{"compound": "Cu2CdSnTe2S2", "space_group": "C2", "system": "N on S's site", "method": "ML-r2SCAN with HSE06 band edges", "remark": "further charges may be stable", "transition level above valence band (0/-1) [eV]": 0.03}
{"compound": "La2O2(O2)", "space_group": "C2/m, monoclinic", "system": "C atom occupying an O lattice site (CO)", "method": "ML-HSE06 hybrid DFT", "remark": "further charges may be stable", "transition level above valence band (0/-1) [eV]": 3.66}
{"compound": "Sr2GaSiP", "space_group": "P2_1/m, monoclinic", "system": "Zn atom occupying a Si lattice site (ZnSi)", "method": "ML-r2SCAN+rVV10 with HSE06 band edges", "remark": "further charges may be stable", "transition level above valence band (0/-1) [eV]": 0.32}
{"compound": "LuVO4", "space_group": "I41/a", "system": "Ge on V's site", "method": "ML-HSE06 hybrid DFT", "remark": "further charges may be stable", "transition level above valence band (0/-1) [eV]": 0.82}
{"compound": "Zn4SeTe3", "space_group": "R3m, rhombohedral", "system": "Se-on-Zn antisite defect (SeZn)", "method": "ML-HSE06 hybrid DFT", "remark": "further charges may be stable", "transition level above valence band (0/-1) [eV]": 1.14}
{"compound": "copper(I) selenocyanate (CuSeCN)", "space_group": "P6_3mc, hexagonal", "system": "N-on-Se antisite defect (NSe)", "method": "ML-r2SCAN with HSE06 band edges", "remark": "further charges may be stable", "transition level above valence band (0/-1) [eV]": 0.71}
{"compound": "BaAuSF", "space_group": "Cmme", "system": "K on Ba's site", "method": "ML-HSE06 hybrid DFT", "remark": "further charges may be stable", "transition level above valence band (0/-1) [eV]": 0.00}
{"compound": "Mg2Hg2Te3Se", "space_group": "C2, monoclinic", "system": "Hg vacancy (VHg)", "method": "ML-HSE06 hybrid DFT", "remark": "further charges may be stable", "transition level above valence band (0/-1) [eV]": 0.55}
{"compound": "AgZn3GaS5", "space_group": "P1, triclinic", "system": "Li atom occupying a Zn lattice site (LiZn)", "method": "ML-HSE06 hybrid DFT", "remark": "further charges may be stable", "transition level above valence band (0/-1) [eV]": 0.18}
{"compound": "CaAl2ZrO6", "space_group": "R3", "system": "Al on Zr's site", "method": "ML-r2SCAN with HSE06 band edges", "remark": "further charges may be stable", "transition level above valence band (0/-1) [eV]": 1.47}
{"compound": "MgZnO2", "space_group": "Pmc21", "system": "Co on Mg's site", "method": "ML-r2SCAN with HSE06 band edges", "remark": "further charges may be stable", "transition level above valence band (0/-1) [eV]": 4.44}
{"compound": "GeSeS", "space_group": "P21/c", "system": "N on Se's site", "method": "ML-r2SCAN+rVV10 with HSE06 band edges", "remark": "further charges may be stable", "transition level above valence band (0/-1) [eV]": 1.00}
{"compound": "Zn2Si2SbAs3", "space_group": "C2", "system": "P on Si's site", "method": "ML-r2SCAN with HSE06 band edges", "remark": "further charges may be stable", "transition level above valence band (0/-1) [eV]": 1.26}
{"compound": "CdSiSb2", "space_group": "I-42d, tetragonal", "system": "As atom occupying a Si lattice site (AsSi)", "method": "ML-r2SCAN+rVV10 with HSE06 band edges", "remark": "further charges may be stable", "transition level above valence band (0/-1) [eV]": 0.76}
{"compound": "lanthanum tungsten nitride (LaWN3)", "space_group": "Pmc2_1, orthorhombic", "system": "W vacancy (VW)", "method": "ML-r2SCAN+rVV10 with HSE06 band edges", "remark": "further charges may be stable", "transition level above valence band (0/-1) [eV]": 1.33}
{"compound": "lithium triniobate (LiNb3O8)", "space_group": "Cmcm, orthorhombic", "system": "Br atom occupying an O lattice site (BrO)", "method": "ML-HSE06 hybrid DFT", "remark": "further charges may be stable", "transition level above valence band (0/-1) [eV]": 4.09}